Machine-learning estimates, not calculations

Crystal	Method	Remark	Result
Zr<sub>3</sub>Ge(100) (P4<sub>2</sub>/n)/La<sub>4</sub>Ti<sub>3</sub>O<sub>12</sub>(10-14) (R-3) interface	ML-estimated r2SCAN+rVV10	this method failed a lab check: work of separation	work of separation (WoS) 2.3 J/m2
CoSi(100) (P2<sub>1</sub>3)/Cu<sub>2</sub>O(111) (Pn-3m) interface	ML-estimated r2SCAN+rVV10	this method failed a lab check: work of separation	work of separation (WoS) 2.2 J/m2
AgAlTe<sub>2</sub>(110) (I-42d)/HfS<sub>2</sub>(0001) (P-3m1) interface	ML-estimated r2SCAN+rVV10	-	work of separation (WoS) 0.2 J/m2
TiRe(100) (Pm-3m)/SrNbO<sub>3</sub>(010) (Pnma) interface	ML-estimated r2SCAN+rVV10	-	work of separation (WoS) 3.1 J/m2
Ni<sub>3</sub>Sn<sub>4</sub>(100) (C2/m)/IrO<sub>2</sub>(110) (P4<sub>2</sub>/mnm) interface	ML-estimated r2SCAN+rVV10	-	work of separation (WoS) 2.4 J/m2
V(110)–B-terminated Mo<sub>2</sub>B(001) (CuAl2 type) interface	ML-estimated r2SCAN+rVV10	this method has passed no lab check, and failed one on pairs that react	interfacial cleavage energy 5.7 J/m2
TbTe(100) (Fm-3m)/Ti<sub>3</sub>InN(100) (Pm-3m) interface	ML-estimated r2SCAN+rVV10	-	work of separation (WoS) 2 J/m2
PdGa(100) (P2<sub>1</sub>3)/NbN(100) (Fm-3m) interface	ML-estimated r2SCAN+rVV10	-	work of separation (WoS) 1.7 J/m2
Cu(100) (Fm-3m)/IrO<sub>2</sub>(100) (P4<sub>2</sub>/mnm) interface	ML-estimated r2SCAN+rVV10	-	work of separation (WoS) 2.6 J/m2
TiO(20-1) (C2/m)/TaP(101) (I4<sub>1</sub>md) interface	ML-estimated r2SCAN+rVV10	-	work of separation (WoS) 2.5 J/m2
TiAl(110) (P4/mmm)/PtCoO<sub>2</sub>(0001) (R-3m) interface	ML-estimated r2SCAN+rVV10	-	work of separation (WoS) 6.6 J/m2
Fm-3m Th(110) on P2/c ScNbO4(110)	ML-estimated r2SCAN+rVV10	this method failed a lab check: work of separation	work of separation (WoS) 2.6 J/m2
Pd(100) (Fm-3m)/RhSi(110) (P2<sub>1</sub>3) interface	ML-estimated r2SCAN+rVV10	-	work of separation (WoS) 3.9 J/m2
P6/mmm BaAg5(0001) on P63/mmc V2AlC(0001)	ML-estimated r2SCAN+rVV10	-	work of separation (WoS) 3.1 J/m2
Ru(10-10) (P6<sub>3</sub>/mmc)/WTe<sub>2</sub>(001) (Pmn2<sub>1</sub>) interface	ML-estimated r2SCAN+rVV10	-	work of separation (WoS) 1.8 J/m2
Pm-3m PdCu3(110) on Fm-3m K2S(111)	ML-estimated r2SCAN+rVV10	this method failed a lab check: work of separation	work of separation (WoS) 0.8 J/m2
Cu<sub>3</sub>Ge(001) (Pmmn)/WN(10-10) (P-6m2) interface	ML-estimated r2SCAN+rVV10	-	work of separation (WoS) 1.3 J/m2
ZnSnF<sub>6</sub>(01-12) (R-3)/MoSe<sub>2</sub>(0001) (P6<sub>3</sub>/mmc) interface	ML-estimated r2SCAN+rVV10	-	work of separation (WoS) 0.2 J/m2
Pm-3m SrTl(110) on Cmcm TiSi2(021)	ML-estimated r2SCAN+rVV10	-	work of separation (WoS) 1.7 J/m2
Zr(0001)–Ni<sub>2</sub>B(101) (CuAl2 type) interface	ML-estimated r2SCAN+rVV10	this method has passed no lab check, and failed one on pairs that react	interfacial cleavage energy 4.7 J/m2
Ti(0001) on LiTaO3(11−20) (lithium niobate structure)	ML-estimated r2SCAN+rVV10	this method failed a lab check: a work of adhesion's change between two substrates	interfacial cleavage energy 3.1 J/m2
Be(0001)–W<sub>5</sub>Si<sub>3</sub>(101) (W5Si3 type) interface	ML-estimated r2SCAN+rVV10	this method has passed no lab check, and failed one on pairs that react	interfacial cleavage energy 3.4 J/m2
ScAl<sub>3</sub>(100) (Pm-3m)/ZnIn<sub>2</sub>Te<sub>4</sub>(001) (I-4) interface	ML-estimated r2SCAN+rVV10	this method failed a lab check: work of separation	work of separation (WoS) 1.2 J/m2
Ti<sub>8</sub>C<sub>5</sub>(01-15) (R-3m)/Nb<sub>5</sub>B<sub>6</sub>(010) (Cmmm) interface	ML-estimated r2SCAN+rVV10	-	work of separation (WoS) 4.6 J/m2